Values estimated by a neural network for materials that may not exist:

At the ML-DD-RSH-CAM level, Li_Mg in wurtz-stannite Cu2MgSiSe4 (remark: further charges may be stable) shows a transition level above valence band (0/-1) of 0.27 eV.